At the ML-r²SCAN level, Zn2Ag3Sb2S2O15 (C2/m) shows a sub-gap reflectivity R of 0.14.
At the ML-HSE level, monoclinic PrSbSe₃ (P2₁/m, No. 11) shows a sub-gap reflectivity R of 0.30.
At the ML-HSE level, cubic Hg₃TeO₆ (Ia3̄d, No. 230) shows a sub-gap reflectivity R of 0.14.
At the ML-HSE level, tetragonal LiBe₂GaSe₄ (I4̄, No. 82) shows a sub-gap reflectivity R of 0.16.
According to ML-PBEsol+U, monoclinic Zn₃As₂O₈ (P2₁/c, No. 14) has a sub-gap reflectivity R of 0.09.
According to ML-HSE, orthorhombic CsRbSm₂S₄ (Pmma, No. 51) has a sub-gap reflectivity R of 0.13.
At the ML-r2SCAN+rVV10 and HSE06 level, TcH3C2O2Br2 (P-1) shows a sub-gap reflectivity R of 0.10.
According to ML-r²SCAN, tetragonal Ba₆Mg₃Nb₂Bi₈O₂₆ (I4cm, No. 108) has a sub-gap reflectivity R of 0.15.
According to ML-HSE, monoclinic Mg₂SiGeO₆ (C2/c, No. 15) has a sub-gap reflectivity R of 0.064.
According to ML-PBEsol+U, tetragonal InO (P4₂/mmc, No. 131) has a sub-gap reflectivity R of 0.18.
According to ML-HSE, orthorhombic Ca₃Sn₂O₇ (Cmcm, No. 63) has a sub-gap reflectivity R of 0.09.
At the ML-r2SCAN and HSE06 level, La2YMn3Cu3Ag3Te6 (P1) shows a sub-gap reflectivity R of 0.28.
According to ML-r2SCAN and HSE06, rhombohedral Gd₆IrO₁₂ (R3̄, No. 148) has a sub-gap reflectivity R of 0.14.
According to ML-r²SCAN, Sr8PdSi2O14 (C2) has a sub-gap reflectivity R of 0.10.
At the ML-HSE level, tetragonal KNaEuTaO₅ (P4/nmm, No. 129) shows a sub-gap reflectivity R of 0.08.
At the ML-HSE level, triclinic ZnGaBTe₃Se (P1, No. 1) shows a sub-gap reflectivity R of 0.23.
According to ML-r2SCAN and r2SCAN+rVV10, orthorhombic Rb₂CuHfSe₄ (Fddd, No. 70) has a sub-gap reflectivity R of 0.17.
According to ML-HSE, trigonal K₂Al₂Sb₂O₇ (P3̄m1, No. 164) has a sub-gap reflectivity R of 0.07.
At the ML-r²SCAN level, monoclinic Ir₃P₁₁ (Cm, No. 8) shows a sub-gap reflectivity R of 0.34.
At the ML-HSE level, NaZnPS4 (P21/c) shows a sub-gap reflectivity R of 0.11.
According to ML-HSE, rhombohedral Be₃Sc₂S₆ (R3, No. 146) has a sub-gap reflectivity R of 0.17.
At the ML-HSE level, triclinic PbBiF₇ (P1̄, No. 2) shows a sub-gap reflectivity R of 0.068.
At the ML-HSE level, PtZrO4 (Cmmm) shows a sub-gap reflectivity R of 0.17.
At the ML-HSE level, monoclinic BaSnNbN₃ (P2₁/c, No. 14) shows a sub-gap reflectivity R of 0.19.
At the ML-HSE level, Ba6Ru3O14 (P3) shows a sub-gap reflectivity R of 0.11.
According to ML-r²SCAN, orthorhombic CaEr₂Se₄ (Pnma, No. 62) has a sub-gap reflectivity R of 0.19.
At the ML-r2SCAN+U and HSE06 level, Fr3MnF7 (P4/mbm) shows a sub-gap reflectivity R of 0.047.
At the ML-HSE level, Sr2GeNbO6 (C2/m) shows a sub-gap reflectivity R of 0.13.
According to ML-HSE, Er2Ge2O7 (P41212) has a sub-gap reflectivity R of 0.09.
At the ML-HSE level, SrBiCuS3 (P21/m) shows a sub-gap reflectivity R of 0.20.
At the ML-r2SCAN and r2SCAN+rVV10 level, tetragonal K₉Na₃Mo₄O₁₈ (P4₂/mnm, No. 136) shows a sub-gap reflectivity R of 0.056.
At the ML-r²SCAN level, NaUO3Cl (P21/m) shows a sub-gap reflectivity R of 0.09.